Machine-learning estimates for possibly hypothetical materials (not first-principles results).

When Dy<sub>6</sub>H<sub>8</sub>O<sub>3</sub>F<sub>4</sub> (R3, no. 146) is calculated with ML-r²SCAN+rVV10, the E<sub>f</sub> is -2.50 eV atom⁻¹. We ran ML-r²SCAN with HSE06's shift on a-Zr–Sr–Si–Hf–O–N (20.1 at.% Zr, 8.3 at.% Sr, 6.3 at.% Si, 4.7 at.% Hf, 41.3 at.% O and 19.4 at.% N) (remark: a learned potential made the glass; this method failed a lab check) and found that its estimated Tauc bandgap E<sub>g</sub> is 3.63 eV. We ran ML-r2SCAN on Li7I8 (C2) and found that its incompressibility is 12.7 GPa. When Br in Au at 550 K is calculated with ML-r2SCAN, the intergranular segregation free energy is -0.57 eV.